ML estimates for real and hypothetical materials (not first-principles results):

Calculations on InClF4 [I4/mcm] with ML-r²SCAN yield an ε_inf of 2.5.
Calculations on cesium hydride (CsH) [No. 221] with ML-r²SCAN yield an ε_elec from r2SCAN of 3.1.
With ML-HSE06, we obtain for Ga₃₂O₄₇Te [No. 5] an ε_inf of 3.8.
With ML-r²SCAN, we obtain for I₃Li₄SbTe₂Y₂ [No. 115] an ε_elec from r2SCAN of 5.8.
With ML-r2SCANh, we obtain for the strontium magnesium titanium oxide SrMgTiO₄ [No. 95] an ε_inf of 3.7.
Calculations on CuTaO4 [Imma] with ML-HSE06, on the structure from r2SCAN+U yield an ε_inf of 5.9.
With ML-r²SCAN, we obtain for the strontium bismuth oxide Sr₄BiO₆ [No. 148] an ε_elec from r2SCAN of 4.3.
With ML-r²SCAN, we obtain for sodium metasilicate (Na₂SiO₃) [No. 19] an ε_inf of 2.4.
With ML-HSE06, we obtain for Li6MgI8 [C2] an ε_inf of 3.6.
With ML-HSE06, we obtain for barium pyrophosphate (Ba₂P₂O₇) [No. 2] an ε_inf of 2.7.
With ML-HSE06, on the structure from r2SCAN+U, we obtain for AtNiO₆Ra [No. 5] an ε_inf of 4.3.
Calculations on Ba₂CoO₆Te [No. 14] with ML-r2SCAN+U and HSE06 yield an ε_inf of 4.0.
Calculations on Gd2Cd3W2O12 [I41/acd] with ML-HSE06, on the structure from r2SCAN yield an ε_inf of 4.2.
Calculations on Rb2Co(H2P2O7)2·2H2O [P-1] with ML-HSE06 yield an ε_inf of 2.3.
With ML-r2SCAN+U, we obtain for Na3Sc2AlO6 [C2/m] an ε_inf of 3.3.
Calculations on C₁₄H₂₁NO₃ [No. 4] with ML-HSE06, on the structure from r2SCAN+U yield an ε_inf of 2.5.
With ML-r²SCAN, we obtain for Al₂Ca₃ClCuO₆ [No. 160] an ε_inf of 3.4.
Calculations on Co2Ge3Se3 [R-3] with ML-r²SCAN yield an ε_elec from r2SCAN of 18.
With ML-r2SCAN and r2SCAN+rVV10, we obtain for MgGa2Te3Se [P1] an ε_inf of 7.3.
With ML-r²SCAN, we obtain for Sr(AsF6)(BF4) [Pnma] an ε_elec from r2SCAN of 1.9.
Calculations on germanium telluride (GeTe) [No. 62] with ML-r2SCAN and r2SCAN+rVV10 yield an ε_inf of 18.
Calculations on B₃Be₂Cu₃Te₈ [No. 7] with ML-r2SCAN and r2SCAN+rVV10 yield an ε_inf of 9.
With ML-HSE06, we obtain for Al₃B₄O₁₈Pb₃SbZn₂ [No. 183] an ε_inf of 3.6.
Calculations on BaBeGeO₄ [No. 33] with ML-r²SCAN yield an ε_inf of 3.2.